Surrogate-model predictions

formula; theory; remark; ideal work of separation [J/m²]
cubic ScPd3(111)/cubic ZrO2(111); ML-estimated r2SCAN+rVV10; this method failed a lab check: work of separation; 1.43
cubic Sc3InN(111)/cubic ScRh3(111); ML-estimated r2SCAN+rVV10; -; 4.03
cubic HfB12(111)/cubic Al(111); ML-estimated r2SCAN+rVV10; -; 3.26
P6/mmm TaB2(0001) on P63/mmc Li3P(0001); ML-estimated r2SCAN+rVV10; this method failed a lab check: work of separation; 1.75
La(111) on MoC(10−10) (tungsten carbide type); ML-estimated r2SCAN+rVV10; this method has passed no lab check, and failed one on pairs that react; 3.68
trigonal Ti6O(0001)/cubic TbZn(110); ML-estimated r2SCAN+rVV10; -; 3.12
cubic Pd(111)/cubic PrMg(111); ML-estimated r2SCAN+rVV10; -; 3.94
cubic Mo3Si(100)/tetragonal V3S(110); ML-estimated r2SCAN+rVV10; -; 3.73
rhombohedral KLuS2(10-11)/monoclinic As2Te3(001); ML-estimated r2SCAN+rVV10; -; 0.45
W(100) [Pm-3n]/cubic KH(100); ML-estimated r2SCAN+rVV10; this method failed a lab check: work of separation; 1.24
cubic Pd(110)/orthorhombic CdP2(100); ML-estimated r2SCAN+rVV10; this method failed a lab check: work of separation; 2.61
orthorhombic SrSi6N8(100)/orthorhombic Ca2Sn(100); ML-estimated r2SCAN+rVV10; -; 1.91
cubic CaO(100)/tetragonal LaOF(100); ML-estimated r2SCAN+rVV10; -; 0.72
cubic ScAl3(100)/monoclinic SrAl4O7(110); ML-estimated r2SCAN+rVV10; this method failed a lab check: work of separation; 1.63
tetragonal Ti5Se4(110)/orthorhombic BeAl2O4(100); ML-estimated r2SCAN+rVV10; this method failed a lab check: work of separation; 0.96
cubic HfIr3(100)/orthorhombic BiInO3(100); ML-estimated r2SCAN+rVV10; this method failed a lab check: work of separation; 2.68
tetragonal Zr3Te(100)/cubic Ir2P(110); ML-estimated r2SCAN+rVV10; -; 4.18
cubic Ac(111)/tetragonal YVO4(100); ML-estimated r2SCAN+rVV10; this method failed a lab check: work of separation; 1.67
tetragonal InGaSb2(112) [zincblende (110)]/orthorhombic TlI(001); ML-estimated r2SCAN+rVV10; -; 0.46
orthorhombic MoO3(100)/rhombohedral PrAlO3(01-12); ML-estimated r2SCAN+rVV10; -; 1.35
Rh(001) on V2C(111) (ζ-Fe2N type); ML-estimated r2SCAN+rVV10; this method has passed no lab check, and failed one on pairs that react; 5.06
hexagonal WC(10-10)/monoclinic Bi2O3(010); ML-estimated r2SCAN+rVV10; this method failed a lab check: work of separation; 0.92
monoclinic Nb2Se(001)/hexagonal V2AlC(0001); ML-estimated r2SCAN+rVV10; -; 2.84
P42/mnm MnF2(101) on P41212 TeO2(101); ML-estimated r2SCAN+rVV10; -; 0.58
P-3m1 SiTe2(0001) on I4/mcm Ta2B(101); ML-estimated r2SCAN+rVV10; -; 2.88
cubic Cu(110)/orthorhombic Cu2SnTe3(101); ML-estimated r2SCAN+rVV10; -; 1.89
hexagonal YSi2(11-20)/tetragonal CuInSe2(101); ML-estimated r2SCAN+rVV10; this method failed a lab check: work of separation; 0.84
cubic VTc(110)/orthorhombic ZnSiN2(010); ML-estimated r2SCAN+rVV10; this method failed a lab check: work of separation; 2.99
hexagonal PtSb(10-10)/rhombohedral Y2C(0001); ML-estimated r2SCAN+rVV10; -; 2.3
hexagonal LiPd(10-11)/hexagonal YCu5(10-10); ML-estimated r2SCAN+rVV10; -; 2.39
P63/mmc Sr(0001) on R-3m MoB2(10-11); ML-estimated r2SCAN+rVV10; -; 2.71
I4/mmm NbGa3(101) on P42/mnm Ti2N(210); ML-estimated r2SCAN+rVV10; -; 3.24